A fitted model's guesses for materials that may not exist (not simulated directly):

ML-r²SCAN+SOC gives SrCa₂Br₂F₄ (space group I4/mmm, no. 139) a conduction spin splitting coefficient α of 0.0000 eV Å.

ML-DFT-r2SCAN predicts that Y₆PdPtAu₂ (space group R3, no. 146) has a universal anisotropy index of 0.30.

ML-DFT-r2SCAN gives GaTi₃N₅ (space group P2₁/c, no. 14) a density of 4.79 g/cm³.

ML-r²SCAN+U shifted to the HSE06 gap predicts that MgGa₂FeAs₂O₁₀ (space group Imma, no. 74) has a refractive index at long wavelengths of 1.86.

ML-DFT-r2SCAN predicts that BaScInSn₂ (space group I-4m2, no. 119) has a Poisson ratio of 0.303.

ML-r²SCAN+U gives ZnFeYO₄ (space group Imma, no. 74) an elastic constant (C44) of 75.9 GPa.

ML-r²SCAN+rVV10 predicts that TlCaSnBr5 (space group C2/c) has an estimated least direct gap with spin-orbit coupling of 3.02 eV.

ML-DFT-r2SCAN predicts that Ta₄Ba₅In (space group P4/mmm, no. 123) has an interband ε2 (1.25 eV) of 20.6.

ML-DFT-r2SCAN gives Y4Zr3Te (space group I4/mmm) a density of 5.74 g/cm³.

ML-r²SCAN+U gives BiCoAsO6 (space group P-3) an estimated band gap with spin-orbit coupling of 0.44 eV.

ML-r²SCAN+rVV10 gives monoclinic Ga₂O₃(100) covered by Zr₃AlN(010) a shortest distance across of 2.14 Å.

ML-DFT-r2SCAN gives CsRbSn₂P₂ (space group Pmc2₁, no. 26) an estimated least direct gap of 1.22 eV.

ML-r²SCAN+rVV10 predicts that C₂₄H₃₂FeBr₈O₄ (space group P-1, no. 2) has a distance to the next conduction band of its spin of 0.24 eV.

ML-DFT-r2SCAN predicts that CaIn₂O₄ (space group P4₁22, no. 91) (T/K = 300) has a median speed (heat carriers) of 3.08 km/s.

ML-r²SCAN+rVV10 predicts that In₂BiSb₄ (space group P-4m2, no. 115) has a highest plasma frequency of 4.17 eV.

ML-r²SCAN+rVV10 gives Na₂Ac₂V₂AsSe₅ (space group Cmc2₁, no. 36) a transverse sound speed of 2.05 km/s.